Approximate values: calculated results with some random noise added.

With exchange and correlation described by approximate DFT (r2SCAN), the migration barrier (along [0 0 1]) for F migration by the interstitial mechanism in HfSiO4 (I41/amd, zircon-type, charge -1) is about 0.13 eV.
For the binding energy (positive if they attract) (between neutral defects) for Al on Ge's site next to Y on Ge's site in α-quartz GeO2 (P3121) (remark: Al_Ge–Y_Ge can rearrange into a lower defect; Y_Ge can rearrange into a lower defect), the approximate hybrid DFT (HSE06) value is about 2.44 eV.
Checked the approximate DFT (r2SCAN) segregation energy (from the interior of Si0.5Ge0.5) for Te substituting for Ge or Si at the interface between Si₀.₅Ge₀.₅ and the Ge(001) substrate (1.55×10¹⁴ per cm²) (remark: the alloy is an ordered stand-in) and got 0.13 eV.
With exchange and correlation described by approximate dielectric-dependent hybrid with spin–orbit coupling, the electron barrier from the first layer into the second for strontium zirconate/LaY₀.₇₅In₀.₂₅O₃, strained to LaIn₀.₂₅Y₀.₇₅O₃ (001) (remark: this method failed a lab check: barrier for electrons) is about 0.89 eV.
In approximate DFT (r2SCAN), the energy relative to the main interface site (in place of Ga, in the third atomic layer of GaN) associated with Zn substituting for Ga or In at the In₀.₂₅Ga₀.₇₅N/GaN(0001) interface (2.85×10¹⁴ per cm²) is 0.08 eV.
The approximate HSE06 with spin–orbit coupling number for the electron barrier from the first layer into the second of In₀.₃₇₅Ga₀.₆₂₅As₀.₁₈₇₅P₀.₈₁₂₅/In₀.₆₈₇₅Ga₀.₃₁₂₅As₀.₂₅P₀.₇₅, strained to AlAs (001) is -0.1 eV.
In this work, the segregation energy (from the interior of In0.5Ga0.5P) for H as an interstitial at the interface of In0.5Ga0.5P on GaAs(001) (1.56×10¹⁴ per cm²) at the approximate DFT (r2SCAN) level is 0.12 eV.
According to approximate hybrid DFT (HSE06), the transition level above valence band (+4/+2) for a defect pair of C replacing O and Ti replacing Hf in baddeleyite-type HfO₂ equals 2.1 eV.
Based on approximate hybrid DFT (HSE06), the metastable transition level below conduction band (0/-1) for a defect pair of Ti replacing Hf and a Hf vacancy in hafnon (HfO₄Si) is estimated at 5.05 eV.
Note on a defect pair of C replacing O and an O vacancy in c-In₂O₃ (remark: C_O–v_O(+6) may not be converged): metastable transition level above valence band (+7/+6) with approximate PBE0 is 0.38 eV.
What does approximate r2SCAN+rVV10 with HSE06 band edges give for the hole barrier from the lower sheet into the upper of the arsenene/tin disulfide vdW heterojunction (remark: this method failed a lab check: barrier for holes)? -1.63 eV.
The entry for Cc Ga2Se3(010) on P-3m1 CaMg2Sb2(0001) records the approximate r2SCAN+rVV10 with HSE06 band edges valence offset (film less substrate) as about -0.9 eV.
Approximate hybrid DFT (HSE06) segregation energy (from the interior of Ge) for Mg in place of Ge or Si at the interface of Si0.5Ge0.5 on Ge(001) (1.55×10¹⁴ per cm²) (remark: the alloy is an ordered stand-in): -0.02 eV.
